These calculated values have been blurred a little, so none is exact.

Here the transition level above valence band (-1/-2) for substitutional aluminum neighboring substitutional nitrogen (Al_{Si}–N_{Si}) in Si (elemental silicon) (remark: at or just beyond a band edge in HSE06) is given by approximate DFT (r2SCAN) as 0.55 eV.
Question: For Sn on Si's site next to interstitial Cl in diamond cubic Si (Fd-3m) (remark: Sn_Si–Cl_i(+1) is lower with its parts further apart), what is the transition level above valence band (+1/0) in approximate hybrid DFT (HSE06)? Answer: about 0.88 eV.
The approximate DFT (r2SCAN) functional places the transition level above valence band (+3/+1) for F on N's site next to Ge on Ga's site in wurtzite GaN (P63mc) at 1.02 eV.
The approximate hybrid DFT (HSE06) transition level above valence band (-1/-3) for a nitrogen monovacancy (V_{N}) in cubic BN (boron nitride) (F-43m, No. 216) (remark: v_N(-3) can rearrange into a lower defect; v_N(-3) has rearranged away from the named sites; v_N can rearrange into a lower defect; at or just beyond a band edge in HSE06) is about 5.67 eV.
[approximate DFT (r2SCAN)] The transition level above valence band (+7/+5) for C on O's site next to W on Hf's site in monoclinic HfO2 (P21/c) (remark: the host may rearrange around C_O–W_Hf(+7); C_O–W_Hf(+7) may not be converged; C_O–W_Hf(+5) has rearranged away from the named sites; C_O–W_Hf can rearrange into a lower defect) is about 0.6 eV.
Note that the approximate PBE0 transition level above valence band (-1/-2) for a substitutional aluminum impurity at the silicon site neighboring a substitutional yttrium impurity at the zirconium site (Al_{Si}–Y_{Zr}) in tetragonal ZrSiO4 (zirconium(IV) silicate) (I41/amd, No. 141) is 1.49 eV.
If you need the transition level above valence band (+1/0) for a substitutional aluminum impurity at the hafnium site neighboring a substitutional lutetium impurity at the hafnium site (Al_{Hf}–Lu_{Hf}) in monoclinic hafnium(IV) oxide (P21/c, No. 14) (remark: the host may rearrange around Al_Hf–Lu_Hf(+1); a lower state of Al_Hf–Lu_Hf(+1) may be missing; the host may rearrange around Al_Hf–Lu_Hf(0)), approximate hybrid DFT (HSE06) gives about 0.79 eV.
For a substitutional gallium impurity at the hafnium site neighboring a substitutional titanium impurity at the hafnium site (Ga_{Hf}–Ti_{Hf}) in monoclinic HfZrO4 (hafnium zirconate) (Pc, No. 7, an ordered alloy) (remark: the host may rearrange around Ga_Hf–Ti_Hf(+1)), the transition level above valence band (+1/0) expected from approximate hybrid DFT (HSE06) is 0.9 eV.
The approximate DFT (r2SCAN) transition level above valence band (+6/+4) for Al on In's site next to C on O's site in bixbyite In2O3 (Ia-3) (remark: Al_In–C_O(+6) may not be converged) is 1.11 eV.
The approximate DFT (r2SCAN) result for the transition level above valence band (-3/-4) of Ge on Al's site next to a vacancy of N in wurtzite AlN (P63mc) (remark: Ge_Al–v_N(-4) may not be converged; a lower state of Ge_Al–v_N(-3) may be missing) is about 4.41 eV.
The entry for La on Zr's site next to N on O's site in monoclinic ZrO2 (P21/c) records the approximate hybrid DFT (HSE06) transition level above valence band (+1/0) as about 2.34 eV.
Within approximate DFT (r2SCAN), the transition level above valence band (+5/+3) for N on O's site next to Ti on Hf's site in monoclinic HfO2 (P21/c) (remark: the host may rearrange around N_O–Ti_Hf(+5)) comes to about 0.07 eV.
Going by approximate PBE0, the transition level above valence band (+6/+4) for a substitutional carbon impurity at the oxygen site (C_{O}) in monoclinic zirconium(IV) oxide (remark: C_O(+6) may not be converged; the host may rearrange around C_O(+4)) should be 2.7 eV.
The predicted transition level above valence band (-1/-2) for a substitutional silver impurity at the zinc site neighboring a substitutional nitrogen impurity at the oxygen site (Ag_{Zn}–N_{O}) in ZnO (zinc monoxide) (remark: at or just beyond a band edge in HSE06), using approximate hybrid DFT (HSE06), is 2.8 eV.
